Approximate values from a learned model (not simulated directly)

Calculations on the SrCrTi(PO4)3 (11-20) surface [R3c, no. 161] with ML-r2SCAN+U yield an ionization energy of 7.5 eV. Calculations on the Rb2HfSe3O12 (01-12) surface [R-3m, no. 166] with ML-r²SCAN yield an ionization energy of 7.0 eV. Calculations on the MgMoN2 (11-20) surface [R3m, no. 160] with ML-r²SCAN yield an ionization energy of 3.7 eV. With ML-r²SCAN, we obtain for the vanadium oxyphosphate (10-1) surface [P21/c, no. 14] an ionization energy of 8.3 eV. With ML-r²SCAN, we obtain for the CaTi4Cd3O12 (131) surface [Cmcm, no. 63] an ionization energy of 6.5 eV. With ML-r2SCAN+rVV10, we obtain for the (110) surface of AgCd2YS4 [Pmn21] an ionization energy of 6.2 eV. Calculations on the ordered In0.2Al0.8N (061) surface [C2221, no. 20] with ML-r2SCAN+rVV10 yield an ionization energy of 5.6 eV. Calculations on the K2NaBO3 (001) surface [C2, no. 5] with ML-r²SCAN yield an ionization energy of 2.6 eV. With ML-r²SCAN, we obtain for the GdAgO2 (01-12) surface [R-3m, no. 166] an ionization energy of 5.1 eV. Calculations on the YAsS4 (001) surface [I41/acd, no. 142] with ML-r²SCAN yield an ionization energy of 6.6 eV. Calculations on the (010) surface of CuV2O6 [P-1] with ML-r2SCAN+U+rVV10 yield an ionization energy of 8.2 eV. With ML-r2SCAN+rVV10, we obtain for the Cs2ZnS2 (100) surface [Ibam, no. 72] an ionization energy of 3.2 eV. With ML-r²SCAN, we obtain for the Gd4O5 (001) surface [C2/m, no. 12] an ionization energy of 3.3 eV. Calculations on the ordered Cd0.5Zn0.5Te0.5S0.5 (0001) surface [R3m, no. 160] with ML-r²SCAN yield an ionization energy of 5.4 eV. Calculations on the BeAs2O6 (001) surface [P21/m, no. 11] with ML-r²SCAN yield an ionization energy of 8.5 eV. Calculations on the LaCuSe2 (100) surface [P21/c, no. 14] with ML-r²SCAN yield an ionization energy of 5.2 eV. With ML-r²SCAN, we obtain for the ordered In0.75Al0.25N (011) surface [Pmn21, no. 31] an ionization energy of 5.3 eV. With ML-r²SCAN, we obtain for the scandium arsenate (100) surface [I41/amd, no. 141] an ionization energy of 8.1 eV. With ML-r²SCAN, we obtain for the Ca3Ga2O6 (111) surface [P21/c, no. 14] an ionization energy of 5.3 eV. Calculations on the Mg5CrS6 (20-1) surface [C2/m, no. 12] with ML-r2SCAN+rVV10 yield an ionization energy of 3.9 eV. Calculations on the PrSiO (0001) surface [R-3m, no. 166] with ML-r²SCAN (remark: 4f levels left out) yield an ionization energy of 2.9 eV. Calculations on the trifluorosulfonium tetrafluoroborate (11-20) surface [R3m, no. 160] with ML-r2SCAN+rVV10 yield an ionization energy of 9.0 eV. With ML-r2SCAN+rVV10, we obtain for the gallium sesquisulfide (001) surface [Cm, no. 8] an ionization energy of 6.2 eV. With ML-r²SCAN, we obtain for the GdSc7O12 (111) surface [C2/c, no. 15] an ionization energy of 6.1 eV. Calculations on the (11-20) surface of AgBiTeSe [R3m] with ML-r2SCAN+rVV10 yield an ionization energy of 4.9 eV. Calculations on the Mg2W3O8 (100) surface [Im-3, no. 204] with ML-r²SCAN yield an ionization energy of 4.3 eV. With ML-r²SCAN, we obtain for the Ta3O6Sb (100) surface [Pa-3, no. 205] an ionization energy of 4.9 eV. Calculations on the NaCaY3GeS4 (010) surface [Cm, no. 8] with ML-r²SCAN yield an ionization energy of 3.7 eV. Calculations on the (310) surface of Cs4CaH4Se [I4/m] with ML-r2SCAN+rVV10 yield an ionization energy of 3.4 eV. With ML-r²SCAN, we obtain for the ordered ZnSnAs1.5P0.5 (111) surface [Fmm2, no. 42] an ionization energy of 5.0 eV. With ML-r2SCAN+rVV10, we obtain for the YGaO3 (100) surface [Pnma, no. 62] an ionization energy of 6.5 eV. With ML-r2SCAN+rVV10, we obtain for the Hf2Tl4Te9Ru3Se3 (111) surface [Fdd2, no. 43] an ionization energy of 4.6 eV.